Estimates from a network trained on simulations (not calculations).

* glassy aluminum hafnium oxynitride (Hf/(Al+Hf) = 0.5, N/(N+O) = 0.6): ML-r2SCAN+rVV10 (remark: a learned potential made the glass) mass density (ρ) 7.13 g/cc
* rhombohedral CsNi<sub>3</sub>FeO<sub>8</sub> in R-3m: ML-r2SCAN+U and HSE06 ion-clamped dielectric constant 5.52
* melt-quenched amorphous Fe<sub>0.76</sub>Co<sub>0.16</sub>Ni<sub>0.08</sub>: ML-DFT (r2SCAN) (remark: a learned potential made the glass; the modulus is about 15% above a fully relaxed glass's) modulus of elasticity in tension 153 GPa
* Zr(0001) on rock salt-type BaO(001): ML-r2SCAN+rVV10 with HSE06 band edges Schottky barrier to the conduction band -0.04 eV
* monoclinic Sr<sub>5</sub>Li<sub>6</sub>Ca<sub>4</sub>Cd<sub>5</sub> in Pm, Cd_Sr + Sr_Cd antisite pair, charge: 0: ML-DFT (r2SCAN) energy required to interchange two atoms on nearby lattice sites 0.93 eV
* monoclinic Ta<sub>47</sub>GaGe<sub>48</sub> in Pm: ML-DFT (r2SCAN) estimated E<sub>g</sub> 0.00 eV
* amorphous Ge50Sc50 oxynitride with 34% N: ML-hybrid DFT (HSE06) (remark: a learned potential made the glass) estimated E<sub>g</sub> including tail states 3.83 eV
* monoclinic TlFeVSe<sub>3</sub> in P2<sub>1</sub>/m, interstitial Se: ML-hybrid DFT (HSE06) (remark: further charges may be stable) ε(-1/0) − E<sub>v</sub> 0.82 eV
* glassy Zr<sub>0.93</sub>La<sub>0.07</sub>O<sub>1.96</sub>: ML-r2SCAN+rVV10 (remark: a learned potential made the glass) mass density (ρ) 5.58 g/cc
* monoclinic Y<sub>3</sub>Ag<sub>2</sub>Zn<sub>2</sub> in C2/m: ML-DFT (r2SCAN) elastic shear modulus 24.4 GPa
* trigonal sodium fluorotitanate (Na<sub>2</sub>TiF<sub>6</sub>) in P-3m1, (10-10) surface, from the bulk band edges: ML-DFT (r2SCAN) ionization energy 8.49 eV
* orthorhombic ordered K<sub>0.25</sub>Na<sub>1.75</sub>BaO<sub>2</sub> (011) surface in Pnnm: ML-r2SCAN+rVV10 surface energy 0.67 J/m^2
* W(110) on rock salt-type ScN(001): ML-r2SCAN+rVV10 with HSE06 band edges Schottky barrier to the conduction band -0.32 eV
* glassy Hf<sub>0.82</sub>Mg<sub>0.18</sub>O<sub>1.82</sub>: ML-r2SCAN+rVV10 (remark: a learned potential made the glass) modulus of elasticity in tension 149 GPa
* rhombohedral ordered Ba<sub>0.4</sub>Sr<sub>0.6</sub>O (01-18) surface in R-3m: ML-DFT (r2SCAN) ionization energy 3.44 eV
* hexagonal Si<sub>3</sub>N<sub>4</sub>(10-10)/orthorhombic BiTaO<sub>4</sub>(110) interface: ML-r2SCAN+rVV10 with HSE06 band edges valence band offset E<sub>v</sub>(film) − E<sub>v</sub>(substrate) 1.27 eV
* tetragonal CaPt<sub>3</sub>C in P4mm: ML-DFT (r2SCAN) electron-phonon resistivity at 300 K 13.0 uOhm cm
* orthorhombic Ta<sub>7</sub>Ni<sub>6</sub>Ru<sub>2</sub>Pt<sub>5</sub> in Cmmm: ML-DFT (r2SCAN) Drude plasma frequency 2.95 eV
* tetragonal ZrRh<sub>5</sub>Si (113) surface in P4/mmm: ML-DFT (r2SCAN) r2SCAN-calculated fluorine adsorption energy ΔE_F -1.29 eV
* trigonal MgBr<sub>2</sub>(0001)/cubic MgTe<sub>2</sub>(100) stack: ML-r2SCAN+rVV10 (remark: this method failed a lab check) ideal work of separation (W<sub>sep</sub>) 0.17 J/m^2
* orthorhombic ordered Na<sub>0.5</sub>Li<sub>0.5</sub>TaO<sub>3</sub> in Pnna, at 300 K: ML-DFT (r2SCAN) isotopically pure κ<sub>ph</sub> 3.5 W/(m·K)
* hexagonal BaAgSb(10-12)/cubic SrTiO<sub>3</sub>(100) interface: ML-r2SCAN+rVV10 with HSE06 band edges valence band offset E<sub>v</sub>(film) − E<sub>v</sub>(substrate) 3.56 eV
* stack of two Sn<sub>2</sub>Sb<sub>2</sub>Se<sub>5</sub> monolayers: ML-r2SCAN+rVV10 (remark: this method failed a lab check) work of adhesion (W<sub>ad</sub>) 0.324 J/m^2
* monoclinic dilithium tartrate (C<sub>4</sub>H<sub>4</sub>Li<sub>2</sub>O<sub>6</sub>) in P2<sub>1</sub>/c, neutral vacancy on the O sublattice, O-rich: ML-r2SCAN+rVV10 defect formation enthalpy ΔH<sub>f</sub> 3.28 eV
* amorphous As69Al26Ti5 oxide: ML-DFT (r2SCAN) (remark: a learned potential made the glass) ΔE<sub>form</sub> -2.25 eV per atom
* PtBi/SiGe(110): ML-r2SCAN with HSE06 band edges (remark: this method failed a lab check) Schottky barrier to the conduction band 0.84 eV
* orthorhombic ordered Ba<sub>1.5</sub>Sr<sub>0.5</sub>HgSbP in Aea2: ML-r2SCAN and r2SCAN+rVV10 static dielectric constant 21.3
* hexagonal Tm(10-11)/cubic TiC(100) stack: ML-r2SCAN+rVV10 (remark: this method failed a lab check) ideal work of separation (W<sub>sep</sub>) 3.05 J/m^2
* glassy gallium silicon yttrium oxynitride (Si/(Ga+Si+Y) = 0.25, Y/(Ga+Si+Y) = 0.22, N/(N+O) = 0.5): ML-r2SCAN+rVV10 (remark: a learned potential made the glass) modulus of elasticity in tension 131 GPa
* PtGa<sub>2</sub>/ZnS(001): ML-DFT (r2SCAN) interfacial energy per unit area (γ<sub>int</sub>) 0.92 J/m^2
* glassy aluminum silicon yttrium hafnium oxynitride (Si/(Al+Si+Y+Hf) = 0.28, Y/(Al+Si+Y+Hf) = 0.2, Hf/(Al+Si+Y+Hf) = 0.1, N/(N+O) = 0.26): ML-r2SCAN+rVV10 (remark: a learned potential made the glass) modulus of elasticity in tension 137 GPa
* orthorhombic Zr<sub>2</sub>GaGe<sub>2</sub>Sb in Cmcm: ML-DFT (r2SCAN) elastic shear modulus 71 GPa